At the ML-r2SCAN+rVV10 level, amorphous Al75La17Ti8 oxide (remark: a learned potential made the glass) shows a modulus of elasticity in tension of 126 GPa.
According to ML-r2SCAN+rVV10, silicon aluminum oxynitride glass (Si₀.₈₉Al₀.₁₁O₀.₆₅₁N₀.₈₆₃) (remark: a learned potential made the glass) has a modulus of elasticity in tension of 183 GPa.
According to ML-r2SCAN+rVV10, aluminum calcium oxynitride glass (Al₀.₇₈Ca₀.₂₂O₀.₆₈₁N₀.₄₇₃) (remark: a learned potential made the glass) has a modulus of elasticity in tension of 151 GPa.
At the ML-r2SCAN+rVV10 level, Ca₀.₄Si₀.₃Al₀.₂Zn₀.₁O₁.₄ glass (remark: a learned potential made the glass) shows a modulus of elasticity in tension of 79 GPa.
According to ML-r2SCAN+rVV10, amorphous Ga10Te68S22 (remark: a learned potential made the glass) has a modulus of elasticity in tension of 21.0 GPa.
According to ML-r2SCAN+rVV10, Ti₀.₅₄Bi₀.₂₄Te₀.₂₂O₁.₈₈ glass (remark: a learned potential made the glass) has a modulus of elasticity in tension of 73 GPa.
According to ML-r2SCAN+rVV10, zirconium lutetium oxynitride glass (Zr₀.₇₉Lu₀.₂₁O₀.₇₅₈N₀.₇₅₈) (remark: a learned potential made the glass) has a modulus of elasticity in tension of 142 GPa.
According to ML-r2SCAN+rVV10, Si-N glass (11 at.% N, balance Si, 1.967 g/cm3) (remark: a learned potential made the glass) has a modulus of elasticity in tension of 92 GPa.